Surrogate-model predictions

- tetragonal BaTiO3 (100)/cubic IrP3 (100) interface: ML-estimated r2SCAN+rVV10 interface separation energy 1.13 J m-2
- hexagonal LaGa2 (10-11)/orthorhombic Ag3Sn (100) interface: ML-estimated r2SCAN+rVV10 interface separation energy 1.65 J m-2
- cubic Mo3Si (100)/cubic Tl2PtCl6 (100) interface: ML-estimated r2SCAN+rVV10 (remark: this method failed a lab check: work of separation) interface separation energy 1.63 J m-2
- 413 MAX phase AlTi4N3 (0001)/cubic ScAl3 (111) interface: ML-estimated r2SCAN+rVV10 interface separation energy 4.37 J m-2
- P21/c HfO2(10-1) on P-3m1 CaCd2P2(10-11): ML-estimated r2SCAN+rVV10 interface separation energy 0.98 J m-2
- Pt (111)/Mo2C (101) interface: ML-estimated r2SCAN+rVV10 (remark: this method has passed no lab check, and failed one on pairs that react) work of interfacial separation per unit area 4.14 J m-2
- orthorhombic FeAl6 (100)/fcc Th (100) interface: ML-estimated r2SCAN+rVV10 interface separation energy 2.66 J m-2
- rhombohedral NiS (02-21)/cubic Ba2MgWO6 (110) interface: ML-estimated r2SCAN+rVV10 (remark: this method failed a lab check: work of separation) interface separation energy 0.67 J m-2
- cubic NaF (100)/spinel MgSc2S4 (100) interface: ML-estimated r2SCAN+rVV10 interface separation energy 0.29 J m-2
- Im-3m Li(110) on Pm-3m TbHg(111): ML-estimated r2SCAN+rVV10 interface separation energy 1.5 J m-2
- tetragonal Mo5Si3 (100)/C15 MgCu2 (100) interface: ML-estimated r2SCAN+rVV10 interface separation energy 3.42 J m-2
- tetragonal TaP (101)/cubic MgPd (111) interface: ML-estimated r2SCAN+rVV10 interface separation energy 2.84 J m-2